Rough figures, taken from calculations and perturbed at random.

For the hole barrier of monolayer BiOI on Pt3Sn(111) (remark: this method failed a lab check: a barrier's change between two contacts, against spectra), approximate r²SCAN+rVV10 with HSE06 band edges yields 2.0 eV.
In this work, the hole barrier for 1L antimonene supported on TiSe2 (remark: this method failed a lab check: a barrier's change between two contacts, against spectra) at the approximate r²SCAN+rVV10 with HSE06 band edges level is -0.39 eV.
With exchange and correlation described by approximate r²SCAN+rVV10 with HSE06 band edges, the hole barrier for an As (0001)/WS2 (0001) stack (remark: this method failed a lab check: a barrier's change between two metals on one substrate) is about 1.00 eV.
Approximate r²SCAN with HSE06 band edges predicts the hole barrier for Si (110) with a Ni2B overlayer (remark: this method failed its lab check) to be about 0.5 eV.
The value we adopt for the approximate r²SCAN+rVV10 with HSE06 band edges hole barrier of an ErMg (100)/Si2CN4 (100) stack (remark: this method failed a lab check: a barrier's change between two metals on one substrate; 4f levels left out) is 3.69 eV.
This section concerns P63/mmc Ti2AlN(0001) on P4/nmm BaHI(001) (remark: this method failed a lab check: a barrier's change between two metals on one substrate), whose hole barrier in approximate r²SCAN+rVV10 with HSE06 band edges is 2.81 eV.
Property: hole barrier; system: F-terminated diamond (100) with a HfZn2 overlayer (remark: this method failed its lab check); approximate r²SCAN with HSE06 band edges value: about 4.81 eV.
For InAlAs2 (110) with a TaC overlayer (remark: this method failed a lab check: a barrier's change between two contacts on one III–V crystal; this method failed a lab check: a barrier's change between two nitrides or other such compounds on Si or Ge), we find the approximate r²SCAN with HSE06 band edges hole barrier to be about 1.05 eV.
The hole barrier for a CoGe2 (110)/PdSe (001) stack (remark: this method failed a lab check: a barrier's change between two metals on one substrate), according to approximate r²SCAN+rVV10 with HSE06 band edges, is about 0.90 eV.
The table lists the approximate r²SCAN with HSE06 band edges hole barrier for β-Ga2O3 (001) with a ZrGa2 overlayer (remark: this method failed its lab check) as about 4.58 eV.
In this work, the hole barrier for Zr3Sr on top of a-HfO2 (remark: a learned potential made the glass; doubtful) at the approximate r²SCAN with HSE06 band edges level is about 4.95 eV.
With the approximate r²SCAN+rVV10 with HSE06 band edges functional, the hole barrier for Pmmn CuTe(001) on R-3c AlF3(0001) (remark: this method failed a lab check: a barrier's change between two metals on one substrate) works out to 8.29 eV.
